Learned estimates of DFT results (not simulated directly).

## CoLaRaO4 (Cm, #8)
ML-r2SCAN+U results
spin polarization of the current: 100 %

## La2CrC2 (P42/mnm)
ML-r2SCAN results
spin polarization of the current: -1 %

## AuIr2Zn6 (Immm, #71)
ML-r2SCAN results
spin polarization of the current: 20 %

## CrFe5Mn6 (Immm, #71)
ML-r2SCAN results
spin polarization of the current: 36 %

## YCuCsOSe2 (P2_1/m, #11)
ML-r2SCAN+rVV10 results
spin polarization of the current: -36 %

## Cu2Ti5Tb3O13 (Pm-3m, #221)
ML-r2SCAN+U results
remark: 4f moments left out
spin polarization of the current: 74 %

## ReW5RbAsTe7 (P1, #1)
ML-r2SCAN results
spin polarization of the current: -10 %

## Ti5Cu3 (P4/mmm)
ML-r2SCAN results
spin polarization of the current: -6 %

## RuCo12Zn7V2 (F-43m, #216)
ML-r2SCAN results
spin polarization of the current: 31 %

## Ba3SrNi2Ge6Pt8 (P-4m2, #115)
ML-r2SCAN results
spin polarization of the current: 19 %

## VCo2Se3 (P2_1/m, #11)
ML-r2SCAN results
spin polarization of the current: 7 %

## CaCuCrSe3 (Cmcm)
ML-r2SCAN+rVV10 results
spin polarization of the current: 94 %

## NiLa4AsTe2 (P2/m, #10)
ML-r2SCAN+rVV10 results
spin polarization of the current: -3 %

## Fe8Mn4Nd (Immm, #71)
ML-r2SCAN results
remark: 4f moments left out
spin polarization of the current: 51 %

## Rh3Mn2C8 (C2/m, #12)
ML-r2SCAN results
spin polarization of the current: 6 %

## V6Nb3Sc2CaSi5 (Pmmn, #59)
ML-r2SCAN results
spin polarization of the current: 2 %

## Ni8Mg3Er (R3m, #160)
ML-r2SCAN results
remark: 4f moments left out
spin polarization of the current: 15 %

## Cu2Al2O5 (R-3m)
ML-r2SCAN results
spin polarization of the current: -96 %

## Ni5Cu5Cr6 (Cmmm, #65)
ML-r2SCAN results
spin polarization of the current: 4 %

## ZrMnZn (Imma)
ML-r2SCAN results
spin polarization of the current: 20 %

## Ni2HgAu4 (R-3m)
ML-r2SCAN results
spin polarization of the current: 34 %

## Hf7Mn8ZnRu2Rh14 (R3m)
ML-r2SCAN results
spin polarization of the current: 19 %

## Ir3CoV2MnRa2O16 (P6_3/mcm, #193)
ML-r2SCAN results
spin polarization of the current: 57 %

## Co8PdRh4 (C2/m, #12)
ML-r2SCAN results
spin polarization of the current: 45 %

## NiVCo (Imma, #74)
ML-r2SCAN results
spin polarization of the current: -2 %

## Mg2Co4Y3 (C2/m, #12)
ML-r2SCAN results
spin polarization of the current: 49 %

## V3Fe3Sn4 (P-1)
ML-r2SCAN results
spin polarization of the current: 24 %

## Rh2MnV5 (I4/mmm, #139)
ML-r2SCAN results
spin polarization of the current: 3 %

## Bi2VCu3S2 (Pnma, #62)
ML-r2SCAN results
spin polarization of the current: -10 %

## V5RuFe2 (I4/mmm)
ML-r2SCAN results
spin polarization of the current: 0 %

## CdNi2La6 (Immm, #71)
ML-r2SCAN results
spin polarization of the current: 0 %

## Cr2Mn5Ni (Amm2)
ML-r2SCAN results
spin polarization of the current: 32 %